formula & symmetry & method & universal anisotropy \\
\hline
Li$_{2}$SnMoO$_{6}$ & R3 & ML-r2SCAN+U & 0.194 \\